A machine-learned model estimated all of the following values to approximate the stated functional; they are not calculations or measurements. Some random noise has been added.

The E_bind (> 0 is attractive) for neutral pair from neutral constituents that ML-estimated HSE06 assigns to the complex formed by a Ca dopant on a Ge site and interstitial Li (Ca(Ge)–Li(i)) in zinc-blende SiGe (ordered arrangement of the alloy atoms) is 2.2 eV.
The entry for In on Ge's site next to interstitial S in zinc-blende SiGe (F-43m, an ordered alloy) records the ML-estimated HSE06 pair binding energy (> 0 is attractive) for neutral defects as 0.76 eV.
The relaxed work of separation (impurity left on the energetically preferred surface) obtained with ML-estimated r2SCAN+rVV10 for the interface between Ru(0001) and LaAlO<sub>3</sub>(10-10) containing oxygen impurities at 1.3e15 cm⁻² (remark: this method failed a lab check: a work of adhesion's change between two substrates) is about 1.01 J m-2.
Our ML-estimated HSE06 estimate of the binding energy of the added interstitial for nitrogen at an interstitial site bound to the dopant-decorated vacancy Bi3V in diamond-cubic Ge (Fd-3m) (remark: all defects neutral) is about 1.7 eV.
